Crystal & Symmetry & System & Functional & Remark & Result \\
\hline
HgCH$_2$ & P2$_1$/c & (100) surface, from the bulk band edges & ML-DFT-HSE06 & - & E$_{vac}$ − E$_{VBM}$ 5.57 eV \\
Sb$_2$O$_5$ (antimony pentoxide) & Cmcm & - & ML-DFT-r2SCAN & - & formation energy -1.32 eV/atom \\
Bi3Na16O32 & P1 & - & ML-r²SCAN+U & - & shear modulus 17.4 GPa \\
CaZrO$_3$ (calcium zirconate) & P$\bar{3}$c1 & O$_{i}$ & ML-DFT-HSE06 & further charges may be stable & (+1/0) CTL above the VBM 0.86 eV \\
amorphous Sn68In18Si14 oxide & - & - & ML-r²SCAN with HSE06's shift & a learned potential made the glass; this method failed a lab check & estimated Tauc gap energy E$_T$ 2.49 eV \\
Al$_4$CO$_4$(010) on LiF(100) & - & - & ML-r²SCAN+rVV10 with HSE06 band edges & - & VBO (Al$_4$CO$_4$ relative to LiF) 2.54 eV \\
Na$_4$CaMg$_2$Si$_2$N$_6$ & Imm2 & (010) surface & ML-DFT-r2SCAN & - & E$_{vac}$ − E$_{VBM}$ 2.09 eV \\
amorphous SiO$_2$/HfO$_2$ interface modified by an oxide layer of 50 at.% Ca and 50 at.% La on a cation basis & - & - & ML-DFT-r2SCAN & a learned potential made the glass; this method failed a lab check; the HfO2 is largely crystalline & threshold voltage shift -0.789 V \\
Ti$_2$NiSi$_2$ & C2/m & - & ML-DFT-r2SCAN & - & bulk modulus B 169 GPa \\
Sr$_6$InGaN$_6$ & P1 & (010) surface & ML-r²SCAN+rVV10 & - & E$_{vac}$ − E$_{VBM}$ 2.47 eV \\
Li-doped Ag at 750 K & - & - & ML-DFT-r2SCAN & - & grain boundary segregation free energy -0.09 eV \\
RbAl$_3$As$_2$Se$_2$ & P3m1 & - & ML-r²SCANh & - & ε$_∞$ 5.81 \\